Estimates for ideal, clean interfaces

compound & theory & remark & work of separation [J/m²] \\
\hline
HfRu (110) deposited on NaRhO$_{2}$ (10-14) & ML-predicted r²SCAN+rVV10 & this method failed a lab check: work of separation & 3.09 \\
IrSi (010) deposited on Ir (111) & ML-predicted r²SCAN+rVV10 & - & 4.31 \\